Surrogate-model predictions

| compound | symmetry | case | method | remark | result |
|---|---|---|---|---|---|
| wurtzite GaN | - | V_Ga-Cu_i complex | ML-predicted HSE06 | shallow levels aren't counted | position of the +1/0 level above the VBM 0.55 eV |
| Ru | P63/mmc | vacancy-mediated sulfur diffusion, hcp, on Ru's site, paired with a vacancy of Ru | ML-r2SCAN | - | diffusion barrier 1.77 eV |
| wurtzite AlN | - | Ga in interstitial configuration, q = -1 | ML-estimated r2SCAN | - | energy barrier for diffusion (excluding formation) 1.37 eV |
| germanium | - | nitrogen substituting for germanium next to tellurium at a germanium site | ML-predicted HSE06 | - | complex binding energy, N_Ge(-1) + Te_Ge(+2) → N_Ge–Te_Ge(+1) 1.77 eV |